These calculated values have been blurred a little, so none is exact

According to approximate HSE, a F–Y defect pair (FO–YHf) in ordered Hf$_{0.5}$Zr$_{0.5}$O$_2$ (Pc, #7) (alloy with ordered site occupancy) has a complex binding energy for F$_{O}$ (q = +1) + Y$_{Hf}$ (q = 0) ⇌ (F$_{O}$–Y$_{Hf}$) (q = +1) (positive = bound) of 0.64 eV. According to approximate HSE, a N–N defect pair (NO–NO) in rhombohedral AlLaO$_3$ has a complex binding energy for neutral pair from neutral constituents (positive = bound) of 1.23 eV.